LiHgPb₂ intermetallic (Cmmm, No. 65) by ML-DFT-r2SCAN => optical absorption per unit volume of a small spherical particle in water between 700 and 1350 nm 2.4 μm²/μm³
TiAg₁₅ intermetallic (P4/mmm, No. 123) by ML-DFT-r2SCAN => optical absorption per unit volume of a small spherical particle in water between 700 and 1350 nm 2.6 μm²/μm³